# Machine-learning estimates for known or invented materials

With ML-r²SCAN with HSE06's shift, we obtain for amorphous (HfO2)0.529(La2O3)0.148(Al2O3)0.142(ZrO2)0.181 (remark: a learned potential made the glass; this method failed a lab check) an estimated optical band gap E_g from the Tauc plot of 5.49 eV.

With ML-DFT (r2SCAN), we obtain for Zr6Bi2O15 (#7) (T/K = 300) a lattice thermal conductivity κ_pure of isotopically pure material of 1.70 W/m-K.

Calculations on amorphous W17Ge24Se59 with ML-r²SCAN+rVV10 (remark: a learned potential made the glass) yield a formation energy of -0.32 eV atom⁻¹.

Calculations on F-43m SiGe(110) on I4/mmm Ba2ZnN2(001) with ML-r²SCAN+rVV10 with HSE06 band edges yield a valence-band offset (SiGe minus Ba2ZnN2) of 0.05 eV.